# Approximate values from a learned model for known or invented materials (not simulated directly)

With ML-r2SCAN+rVV10 with HSE06 band edges, we obtain for the trigonal TiSe2 (0001)/cubic ZnGa2O4 (100) interface (remark: this method failed a lab check) an n-type Schottky barrier height of 0.61 eV.

With ML-r2SCAN, we obtain for an amorphous SiO2/HfO2 gate stack with 75% Pr–25% Ce oxide dipole layer (remark: a learned potential made the glass; this method failed a lab check; the HfO2 is largely crystalline) a threshold-voltage change (ΔVTH) of -0.557 V.

Calculations on the 6H-SiC (000-1)/PtBi2 interface with ML-r2SCAN yield a specific interface energy γi of 1.20 J/m^2.

Calculations on a neutral O vacancy in Ni5HfO4(AlO3)2 (Pnma) (O-rich) with ML-r2SCAN+U yield a formation energy E_f of 5.29 eV.

Calculations on a missing Y atom in orthorhombic YAuSe2 (Ama2, No. 40) (growth conditions giving the lowest defect formation energy) with ML-r2SCAN with HSE06 band edges (remark: further charges may be stable) yield an E_form (EF at midgap) of 0.79 eV.

Calculations on amorphous As78Mg22 oxide with ML-r2SCAN (remark: a learned potential made the glass) yield a predicted bandgap energy with band tails included of 3.22 eV.

Calculations on the Ga2AsSb (110)/TaPd2 interface with ML-r2SCAN with HSE06 band edges (remark: this method failed a lab check) yield an n-type Schottky barrier height of 0.12 eV.

Calculations on monoclinic GeCN3H6I3 (P21/c, No. 14) with ML-r2SCAN yield an ion-clamped dielectric constant (r²SCAN) of 3.84.

With ML-r2SCAN+rVV10, we obtain for Zn3(PS4)2 (P21/c) an E_f of -0.56 eV atom⁻¹.

Calculations on an AlAs1−xSbx (x = 0.0625)/In0.5Al0.0625Ga0.4375As0.3125P0.6875 heterostructure, (001) orientation, at the in-plane lattice constant of InP with ML-HSE06 + spin-orbit coupling (remark: this method failed a lab check) yield a valence band offset ΔEv (positive if lower in the second layer) of -0.10 eV.

Calculations on Cr incorporated on the Sr sublattice in orthorhombic SrSiAsP (I212121, No. 24) with ML-r2SCAN with HSE06 band edges (remark: further charges may be stable) yield a (+1/0) CTL above the VBM of 0.19 eV.

Calculations on interstitial H in Cd4OS3 (Pmn21) with ML-HSE06 (remark: further charges may be stable) yield a (+1/0) CTL above the VBM of 1.77 eV.